* CsBaAsS4 (Pnma): ML-r²SCAN electron effective mass 0.80 m_0
* Y23MoTeO23S24 (P1, #1): ML-r²SCAN E_f -2.80 eV/atom
* TiN(100)/1L HfSe2 junction: ML-r2SCAN+rVV10 with HSE06 band edges (remark: this method failed a lab check) n-type Schottky barrier height 0.14 eV
* InGaTeS (P63mc): ML-r2SCAN+rVV10 bulk modulus 28.0 GPa
* Rb4YTmCl2O4 (11-20) surface (P3m1, #156), from the bulk band edges: ML-HSE06 (remark: 4f levels left out) ionization potential 3.88 eV
* Cs2SnI3Br (Immm, #71): ML-r2SCAN+rVV10 electron effective mass 0.223 m_0
* GaTe (P-6m2, #187), N incorporated on the Te sublattice, in the growth that favours it most: ML-r2SCAN+rVV10 with HSE06 band edges (remark: further charges may be stable) defect formation enthalpy with the Fermi energy at midgap 1.67 eV
* Sr-terminated SrHfO3(010)/Sb(0001) interface: ML-r2SCAN+rVV10 with HSE06 band edges n-type Schottky barrier height 3.81 eV